At the ML-r²SCAN+rVV10 level, Pt(001) on YAlO3(001) (orthorhombic perovskite structure) (remark: this method failed a lab check) shows a reversible work per unit area to separate the interface into two free surfaces of 1.66 J/m².
According to ML-r²SCAN+rVV10 with HSE06 band edges, the interface between V(110) and Mg2SiO4(100) has a φBn of 2.30 eV.
According to ML-r²SCAN+rVV10 with HSE06 band edges, tetragonal In(101) on a hexagonal CaIn2P2(0001) substrate (remark: this method failed a lab check) has a φBn of 1.09 eV.
According to ML-HSE06, the (001) surface of SrPdPt2O6 (space group Cmmm) (from the bulk band edges) has a VBM depth below vacuum of 6.12 eV.
According to ML-r²SCAN+rVV10, Hg2H23C28S2N2F5 (space group I41/a) has a formation energy per atom of -0.17 eV per atom.
At the ML-r²SCAN+rVV10 level, the 1T-TaS2/single-layer BiOBr contact shows a work of adhesion W_adh for rigid separation of 0.24 J/m².
At the ML model of a dielectric-dependent hybrid+SOC level, a β-(AlxGa1−x)2O3 (x = 0.375)/β-(AlxGa1−x)2O3 (x = 0.75) heterostructure grown on β-Al1.25In0.5Ga0.25O3(010) (remark: this method failed a lab check) shows a ΔEv (first layer relative to the second layer) of 0.18 eV.
At the ML-HSE06 level, La2In2Ga2O9 (space group Cm) shows an electronic dielectric constant of 3.88.
At the ML-r²SCAN with HSE06 band edges level, Ni_Pt in Cs2Pt3Se4 (space group Fmmm) (in the growth that favours it most) (remark: further charges may be stable) shows a formation energy (EF = Eg/2) of 0.41 eV.
According to ML-HSE06, the (10-12) surface of FeAgO2 (space group P63/mmc) (from the bulk band edges) has a VBM depth below vacuum of 5.74 eV.
According to ML-HSE06, the (100) surface of Gd4N2Se3 (space group C2/c) (from the bulk band edges) has a VBM depth below vacuum of 5.79 eV.
At the ML-r²SCAN+rVV10 level, ZnIn5Se8 (space group F-43m) shows a shear modulus μ of 14.7 GPa.
At the ML-r²SCAN+rVV10 level, TaTeBr9 (space group Imm2) shows an estimated energy band gap of 2.16 eV.
At the ML-r²SCAN+rVV10 with HSE06 band edges level, orthorhombic ZrO2(110) grown on orthorhombic Sr2Nb2O7(010) shows a ΔEv (film relative to the substrate) of 0.83 eV.
At the ML-r2SCAN level, Cs(B2)4 (space group C2/m) (remark: without LO-TO splitting) shows a highest-frequency Γ mode without LO–TO splitting of 1185 1/cm.
At the ML-r²SCAN+rVV10 level, bilayer LiAuI4 (remark: this method failed a lab check) shows an energy per unit area required to separate the layers of 0.247 J/m².
At the ML-r²SCAN+rVV10 level, C13H8AgF3N2O3S2 (space group P-1) shows a hole effective mass mh* of 8.3 m_e.
According to ML-r²SCAN+rVV10, Y8Sc8Si3Ge3Te6S2 (space group Pmmn) has a bulk modulus of 80 GPa.
According to ML-r2SCAN, LaTa2FePt2 (space group Pmc21) has a shear modulus μ of 48.1 GPa.
According to ML-PBEsol, LiMn2Cd2O8 (space group P-31m) has an estimated energy band gap of 0.00 eV.
According to ML-r²SCAN+rVV10 with HSE06 band edges, Pcca BiGaO3(001) on P-3m1 MgBr2(0001) has a ΔEv (film relative to the substrate) of 0.81 eV.
At the ML-HSE06 level, H_i in rocksalt MgO (remark: further charges may be stable) shows a donor level (0/+1) above Ev of 4.84 eV.
At the ML-r2SCAN level, the (10-10) surface of Nd2O3 (space group R-3c) shows a γ_surf of 1.14 J/m².
According to ML-r²SCAN+U, Li2Ba5W2TeO15 (space group P63mc) (remark: without LO-TO splitting) has a highest-frequency Γ mode without LO–TO splitting of 866 1/cm.
According to ML-HSE06, the (010) surface of Ba2Mn2Te2P2Se7O7 (space group P-1) (from the bulk band edges) has a VBM depth below vacuum of 5.63 eV.
At the ML-r2SCAN level, the (301) surface of ZrTaBi (space group I4/mmm) shows a WF of 4.01 eV.
According to ML-HSE06, BiSI (space group P3m1) has an estimated energy band gap of 2.00 eV.
According to ML-HSE06, Al vacancy in NaAlPo2 (space group I-42d) (remark: further charges may be stable) has an acceptor level (-1/0) above Ev of 0.59 eV.
At the ML-r2SCAN level, Cu3Hf (space group Pm-3m) shows an electron-phonon resistivity at 300 K of 19.5 μΩ cm.
At the ML-HSE06 level, H vacancy in Sr2(La2O4)F2·2H2O (space group C2/m) (remark: further charges may be stable) shows an acceptor level (-1/0) above Ev of 1.77 eV.
At the ML-r2SCAN level, largely disordered Lu3Ba deposited on a-Al2O3, interfacial oxygen 4.5 nm⁻² (remark: a learned potential made the glass; this method failed a lab check) shows an effective gate work function φm,eff of 3.06 eV.
According to ML-r2SCAN, the (211) surface of ordered CaTe0.5Se0.5 (space group Fd-3m) has a γ_surf of 0.68 J/m².